# Neural-network predictions for materials that may not exist

| Crystal | Space group | System | Method | Remark | Result |
|---|---|---|---|---|---|
| rhombohedral Bi(0001)/β-BaCu4S3(010) | - | - | ML-r2SCAN+rVV10 with HSE06 band edges | this method failed a lab check | Schottky barrier Φ_n 0.32 eV |
| sodium metagermanate (Na2GeO3) | Cmc2_1 | (010)-oriented surface | ML-r²SCAN | - | ionization potential (IP) 5.01 eV |
| TlSr2TaO6 | P2_1/c | - | ML-r²SCAN | - | bulk modulus 142 GPa |
| MnRh6SiAs3 | P-6m2 | - | ML-r²SCAN | - | bulk modulus 201 GPa |
| lanthanum orthoantimonate (LaSbO4) | I4_1/amd | - | ML-r²SCAN | - | optical dielectric constant calculated with r2SCAN 3.50 |
| bilayer LiBrO2 | - | - | ML-r2SCAN+rVV10 | this method failed a lab check | work of adhesion (W_ad) 0.321 J/m2 |
| Sc2IrAu | Fm-3m | - | ML-r²SCAN | - | ΔE_f -0.94 eV atom⁻¹ |
| α-Al(111)/orthorhombic Zn2SnO4(100) [spinel (110)] stack | - | - | ML-r2SCAN+rVV10 | this method failed a lab check | ideal work of separation (W_sep) 2.12 J/m2 |